* Ag(110)/ML HfS2 junction: ML-r2SCAN+rVV10 with HSE06 band edges (remark: this method failed a lab check) Schottky barrier to the conduction band 0.2 eV
* TiTe2/ML MoSi2N4 junction: ML-r2SCAN+rVV10 with HSE06 band edges (remark: this method failed a lab check) Schottky barrier to the conduction band 1.4 eV
* monolayer SnO on Ti2CCl2: ML-r2SCAN+rVV10 with HSE06 band edges (remark: this method failed a lab check) Schottky barrier to the conduction band 2.6 eV
* monolayer MoS2 on AuAl2(111): ML-r2SCAN+rVV10 with HSE06 band edges (remark: this method failed a lab check) Schottky barrier to the conduction band 0.5 eV